# Estimates from a network trained on simulations for real and hypothetical materials (not simulated directly)

[ML-DFT-r2SCAN] (110) Ga3Y4 surface [No. 220]: electron work function = 3.40 eV
[ML-r2SCAN with HSE06 band edges] RhIn on Ge(111) (remark: this method failed a lab check): Schottky barrier Φ_n = 0.67 eV
[ML-r2SCAN+rVV10] melt-quenched amorphous TeO2–Ga2O3–Bi2O3–SiO2 (72.2 mol% TeO2, 10.1 mol% Ga2O3, 8.3 mol% Bi2O3, 9.5 mol% SiO2) (remark: a learned potential made the glass): mass density = 5.69 g/cc
[ML-DFT-r2SCAN] TaTiGa7SiGe2 [R-3], (10-14) surface: electron work function = 4.27 eV
[ML-DFT-r2SCAN] ScY2K3O6 [No. 12]: low-frequency dielectric constant = 14.6
[ML-r2SCAN+rVV10] (11-1) TlGe3SbTe5 surface [No. 8]: surface energy = 0.36 J/m²
[ML-DFT-HSE06] ordered CrCsSe0.5S1.5 [No. 5], V_Cr (remark: further charges may be stable): trap level E_t − E_v (-1/0) = 1.01 eV
[ML-r2SCAN+U] Na2WPO4F [No. 60]: ΔH_f = -2.37 eV per atom
[ML-r2SCAN+rVV10 with HSE06 band edges] SnSe2 [No. 122], V_Se, growth conditions giving the lowest defect formation energy (remark: further charges may be stable): defect formation energy with E_F halfway between the VBM and CBM = 0.88 eV
[ML-DFT-r2SCAN] amorphous Sn0.67Te0.28Si0.05Ox (remark: a learned potential made the glass): zero-frequency dielectric constant = 14.8
[ML-r2SCAN with HSE06 band edges] Na2LiY2B3N6 [Pn-3m], interstitial N (remark: further charges may be stable): trap level E_t − E_v (-1/0) = 1.58 eV
[ML-r2SCAN+rVV10 with HSE06 band edges] Ba2BiSbO6(01-12) on a SrSi6N8(100) substrate, coincidence cell 2: valence band lineup (Ba2BiSbO6 measured from SrSi6N8) = 0.70 eV